ML estimates for possibly hypothetical materials

When Au8Ir (space group No. 139) is calculated with ML-DFT (r2SCAN), the net moment is 0.000 μB/atom.
We ran ML-DFT (r2SCAN) on ordered In0.5Ga0.5O (space group No. 166) and found that its net moment is 0.000 μB/atom.